Machine-learning estimates, not calculations

ML-r2SCAN meta-GGA predicts that I migration by the interstitial mechanism in HfSiO4 (I41/amd) (zircon-type, charge -1) has a migration barrier of 0.29 eV.
ML-HSE06 hybrid DFT gives migration of the Pd interstitial in Al1 La1 O3 (R$\bar{3}$c) (rhombohedral, q = 0) a migration barrier of 1.2 eV.
estimated r2SCAN meta-GGA predicts that migration of the Cu interstitial in O3 Sc2 (Ia$\bar{3}$) (bixbyite, q = +2) has a migration barrier of 1.14 eV.
estimated r2SCAN meta-GGA gives migration of the Ru interstitial in Al5 O12 Y3 (Ia$\bar{3}$d) (garnet, q = +2) a migration barrier of 1.44 eV.
ML-estimated r2SCAN meta-GGA predicts that migration of the Si interstitial in O2 Zr1 (P4$_2$/nmc) (tetragonal, q = +2) has a migration barrier of 1.68 eV.
surrogate HSE06 hybrid DFT gives migration of the Fe interstitial in O2 Ti1 (P4$_2$/mnm) (rutile, q = +2) a migration barrier of 1.31 eV.
ML-estimated r2SCAN meta-GGA predicts that migration of the Br interstitial in S1 Zn1 (F$\bar{4}$3m) (zinc-blende, q = +1) has a migration barrier of 0.63 eV.
surrogate r2SCAN meta-GGA gives La-vacancy-assisted migration of La-site Re in La2 O3 (P$\bar{3}$m1) (hexagonal, q = -3) a migration barrier of 2.04 eV.